ML estimates (not first-principles results)

ScIr in contact with β-Ga₂O₃(100) was studied in ML-r2SCAN meta-GGA, where its interfacial energy equals -2.3 J/m^2.
zinc carbodiimide (ZnCN₂) [No. 122] was studied in ML-r2SCAN+rVV10, where its static dielectric constant equals 7.
Within ML-r2SCAN with HSE06 band edges, a Cl substitutional on Se in YPSe₃ [No. 7] (growth conditions most conducive to defect formation) (remark: further charges may be stable) is found to have a midgap formation energy of 1.1 eV.
Within ML-r2SCAN+rVV10, hexagonal InGaO₃(112̄0)/cubic LaN(100) (remark: this method failed a lab check) is found to have a work of separation W_sep of 2.0 J/m^2.
SrMoF6 [P-1] was studied in ML-r2SCAN+U (remark: without LO-TO splitting), where its highest phonon wavenumber at q = 0 (without LO–TO splitting) equals 616 1/cm.
LiAgSn₂B₃Te₂As₅ [No. 2] was studied in ML-r2SCAN+rVV10, where its m_h equals 0.4 m_e.
Al9In7Te24 [P-62m] was studied in ML-HSE06 hybrid DFT, where its predicted band gap E_g equals 1.4 eV.
an InAs/InSb₀.₁₈₇₅As₀.₈₁₂₅ heterostructure on GaSb(001) was studied in ML-HSE06+SOC (remark: this method failed a lab check), where its barrier height for electrons going from the first layer to the second layer equals 0.0 eV.
the chalcopyrite magnesium germanium diarsenide (101) surface (from the bulk band edges) was studied in ML-HSE06 hybrid DFT, where its ionization potential (IP) equals 4.7 eV.
amorphous Si₀.₆₂Y₀.₂₄Ta₀.₁₄O₁.₃₅N₀.₄ was studied in ML-HSE06 hybrid DFT (remark: a learned potential made the glass), where its predicted E_g (with band tails) equals 4.1 eV.
Within ML-r2SCAN+rVV10, Li₇Ag₇TeRu₂Se₁₇ [No. 47] is found to have an E_f of -0.5 eV atom⁻¹.
hydrogen in tungsten at 900 K was studied in ML-r2SCAN meta-GGA, where its Gibbs energy of GB segregation equals -1.4 eV.
CdZnGa₃As₃S₂ [No. 8] was studied in ML-r2SCAN meta-GGA, where its clamped-ion dielectric permittivity ε(∞) equals 9.
the CdZnTeS (0001) surface [No. 160] was studied in ML-r2SCAN+rVV10, where its ionization potential (IP) equals 5.4 eV.
Mg(OH)I [No. 12] was studied in ML-r2SCAN+rVV10, where its effective mass of electrons equals 0.3 m_e.
the SrGa₄B (100) surface [No. 62] was studied in ML-r2SCAN meta-GGA, where its workfunction equals 3.7 eV.